tetragonal BaVGa6 (P4/mmm) was studied in ML-r²SCAN, where its width of hyperbolic range equals 0.000 eV.
Ca3Cu (Pnma) was studied in ML-r²SCAN (remark: probably metallic, and in good metals electrons carry most of the heat), where its minimum lattice thermal conductivity equals 0.440 W/(m K).